Wherever a method is named below, the value is a machine-learned estimate of what it would give, not a calculation or measurement. Some random noise has been added.

The ML-r2SCAN+rVV10 number for the work of adhesion (energy per area to part the interface into relaxed surfaces, leaving the impurity where the energy is lower) of a layer of Ag(001) on a substrate of Al-terminated Ti2AlN(0001) (211 MAX structure) with O at 0.64 monolayer coverage sandwiched between them (remark: this method has passed no lab check, and failed one on pairs that react) is 1.0 J/m2.
Our ML-HSE estimate of the binding energy (positive if they attract) (between neutral defects) for Zn on Al's site next to interstitial Cu in α-Al2O3 (R-3c) is 6.5 eV.
Property: interface segregation energy; system: the Ta interstitial placed at the Rh-on-Si(111) interface (remark: an idealized interface); ML-r²SCAN value: -1.67 eV.
Result for the Cr-P pair (Cr_i–P_O) in monoclinic ZrO2 (P21/c), ML-HSE level, binding energy (positive if they attract) (between neutral defects): 3.1 eV.
If you need the relaxed film-substrate work of separation for Bi(0001) on MoO2(-101) (tugarinovite structure) with Cl at a coverage of 1.50 ML between them (remark: not checked against measurements), ML-r²SCAN gives 0.2 J/m2.
For the E<sub>b</sub> for neutral pair from neutral constituents (isolated defects minus complex) for a H<sub>As</sub>-C<sub>i</sub> pair in AlAs, the ML-HSE value is about 3.81 eV.
The dopant segregation energy that ML-r²SCAN assigns to an interstitial H atom at the buried interface of SrSi-covered SiGe(110) (remark: an idealized interface) is -1.6 eV.
The ML-r²SCAN segregation energy (dopant energy at the best interface site minus that inside the semiconductor) for one Hf atom in an interstitial position where GdSi2 (ThSi2 type) meets Ge(001) (remark: an idealized interface) is -2.80 eV.
